Task: estimate the ML-r2SCAN meta-GGA result for the interface between Bi<sub>3</sub>Mn and HfO<sub>2</sub>, interfacial oxygen 4.5 nm⁻² (remark: a learned potential made the glass; this method failed a lab check).
Answer: eWF 4.84 eV

Task: estimate the ML-r2SCAN meta-GGA result for the interface between BeRu and ZrO<sub>2</sub> (remark: a learned potential made the glass; this method failed a lab check).
Answer: eWF 4.17 eV

Q: What does ML-r2SCAN meta-GGA give for the interface between crystalline MoC and HfSiO<sub>4</sub> (remark: a learned potential made the glass; this method failed a lab check)?
A: The eWF is 4.45 eV.

Q: What does ML-r2SCAN meta-GGA give for the interface between HfY and SiO<sub>2</sub> (remark: a learned potential made the glass; this method failed a lab check)?
A: The eWF is 3.21 eV.

Task: estimate the ML-r2SCAN meta-GGA result for Pb3Co on amorphous HfO2 with 2 O/nm² between them (remark: a learned potential made the glass; this method failed a lab check).
Answer: eWF 4.52 eV

Task: estimate the ML-r2SCAN meta-GGA result for BeTa on amorphous HfSiO4 (remark: a learned potential made the glass; this method failed a lab check).
Answer: eWF 4.05 eV

Q: What does ML-r2SCAN meta-GGA give for the interface between largely disordered PbAl and ZrO<sub>2</sub> (remark: a learned potential made the glass; this method failed a lab check)?
A: The eWF is 3.69 eV.

Q: What does ML-r2SCAN meta-GGA give for AuNb on amorphous SiO2 (remark: a learned potential made the glass; this method failed a lab check)?
A: The eWF is 4.34 eV.

Q: What does ML-r2SCAN meta-GGA give for Co on amorphous HfO2 with 7 O/nm² between them (remark: a learned potential made the glass; this method failed a lab check)?
A: The eWF is 5.30 eV.

Task: estimate the ML-r2SCAN meta-GGA result for the interface between BaV and ZrO<sub>2</sub> (remark: a learned potential made the glass; this method failed a lab check).
Answer: eWF 3.54 eV

Task: estimate the ML-r2SCAN meta-GGA result for the interface between IrW and Al<sub>2</sub>O<sub>3</sub> (remark: a learned potential made the glass; this method failed a lab check).
Answer: eWF 4.47 eV

Task: estimate the ML-r2SCAN meta-GGA result for the interface between Be<sub>3</sub>Ru and Al<sub>2</sub>O<sub>3</sub> (remark: a learned potential made the glass; this method failed a lab check).
Answer: eWF 3.73 eV

Q: What does ML-r2SCAN meta-GGA give for the interface between crystalline NbVN<sub>2</sub> and Al<sub>2</sub>O<sub>3</sub>, interfacial oxygen 7 nm⁻² (remark: a learned potential made the glass; this method failed a lab check)?
A: The eWF is 5.93 eV.

Task: estimate the ML-r2SCAN meta-GGA result for the interface between Lu<sub>3</sub>Cu and SiO<sub>2</sub> (remark: a learned potential made the glass; this method failed a lab check).
Answer: eWF 3.32 eV

Task: estimate the ML-r2SCAN meta-GGA result for the interface between largely disordered PtTl and SiO<sub>2</sub> (remark: a learned potential made the glass; this method failed a lab check).
Answer: eWF 3.89 eV

Q: What does ML-r2SCAN meta-GGA give for the interface between Cd<sub>3</sub>Si and ZrO<sub>2</sub> (remark: a learned potential made the glass; this method failed a lab check)?
A: The eWF is 3.95 eV.

Q: What does ML-r2SCAN meta-GGA give for the interface between Mg<sub>3</sub>Nb and ZrO<sub>2</sub> (remark: a learned potential made the glass; this method failed a lab check)?
A: The eWF is 3.53 eV.

Q: What does ML-r2SCAN meta-GGA give for the interface between Co<sub>3</sub>Os and ZrO<sub>2</sub> (remark: a learned potential made the glass; this method failed a lab check)?
A: The eWF is 4.43 eV.

Task: estimate the ML-r2SCAN meta-GGA result for the interface between Ga<sub>3</sub>Cr and SiO<sub>2</sub> (remark: a learned potential made the glass; this method failed a lab check).
Answer: eWF 4.20 eV

Q: What does ML-r2SCAN meta-GGA give for the interface between AlSb and SiO<sub>2</sub> (remark: a learned potential made the glass; this method failed a lab check)?
A: The eWF is 3.83 eV.

Task: estimate the ML-r2SCAN meta-GGA result for Re3Sn on amorphous SiO2 (remark: a learned potential made the glass; this method failed a lab check).
Answer: eWF 4.44 eV

Task: estimate the ML-r2SCAN meta-GGA result for the interface between crystalline HfMoC<sub>2</sub> and Al<sub>2</sub>O<sub>3</sub> (remark: a learned potential made the glass; this method failed a lab check).
Answer: eWF 3.92 eV

Task: estimate the ML-r2SCAN meta-GGA result for the interface between Ca<sub>3</sub>Ni and Al<sub>2</sub>O<sub>3</sub> (remark: a learned potential made the glass; this method failed a lab check).
Answer: eWF 3.26 eV

Q: What does ML-r2SCAN meta-GGA give for the interface between crystalline AuMo and HfO<sub>2</sub>, interfacial oxygen 2 nm⁻² (remark: a learned potential made the glass; this method failed a lab check)?
A: The eWF is 4.73 eV.